# Approximate values from a learned model for known or invented materials

crystal & symmetry & system & method & remark & result \\
\hline
rhombohedral Al$_6$CuIn$_3$Pt$_2$Sc$_8$Y$_4$ & R3m, No. 160 & - & ML-r²SCAN & without LO-TO splitting & maximum zone-center phonon frequency (no LO-TO splitting) 320 cm⁻¹ \\
Al2WO6 & P-31m & (13-2) surface & ML-r2SCAN+U+rVV10 & - & surface energy per unit area 1.8 J/m² \\
(1 1 2) orthorhombic Ag$_2$Ca$_6$Hg surface & Immm, No. 71 & - & ML-r²SCAN & - & surface energy per unit area 0.6 J/m² \\
monoclinic PS$_6$TaZn & P2$_1$/c, No. 14 & - & ML-r²SCAN & - & static dielectric constant 8 \\